Estimates from a network trained on simulations for materials that may not exist (not calculations)

compound, space group, theory, electron effective mass along [001] [m0]
YTaON2, R3m, ML-DFT-r2SCAN, 1.11
trigonal FrAg₃S₂, No. 164, ML-r²SCAN+rVV10, 0.68
monoclinic Zn₈H₈Br₇Cl, No. 15, ML-r²SCAN+rVV10, 0.46
C13H11AgClN3, P-1, ML-r²SCAN+rVV10, 3.6